Estimates, from a fitted model

For each compound: ML-estimated compression modulus [GPa]; ML-estimated formation enthalpy per atom [eV atom⁻¹]; ML-estimated mean atomic volume [Å³]; ML-estimated Youngs modulus [GPa]; ML-estimated thermal conductivity k [W/(m K)]
Ni3In2, 132, -0.22, 14.97, 145, 25
CsP3PbO9, 33.9, -2.31, 15.82, 53, 1.3
Mn2.43Fe0.47Ba0.024Ca0.096Al1.98Si3O12, 177, -2.93, 9.87, 234, 4.3
AlFeO2.39S0.61, 107, -2.27, 12.58, 137, 4.6
RbNbAu2O6 (Pmn21), 49.1, -1.41, 16.39, 63, 1.9
B7H5, 19.3, -0.07, 9.20, 32.4, 7.7
Fe2Se3O8 (C2/c), 32.1, -1.16, 14.07, 45.3, 2.9
Sr13Ge8Bi6O, 40.5, -0.92, 31.1, 58, 0.8
ZnCl2O8, 28.6, -0.38, 13.20, 41.5, 1.9
Hf2Sc2Se3, 94, -1.48, 20.6, 119, 5.2
LaMn0.73Ga0.27O3, 155, -3.00, 12.14, 167, 2.7
Eu(FeSi3)4, 142, -0.37, 13.80, 247, 6.2
Bi0.901N0.099, 36.6, 0.09, 31.4, 40.8, 6.2
Ga2Sn2P4Se15, 23.8, -0.33, 26.8, 30.9, 0.9
VAg2Pb3O5 (Cmcm), 54, -1.23, 16.83, 55, 1.0
MnHgO3, 163, -1.26, 11.20, 128, 2.9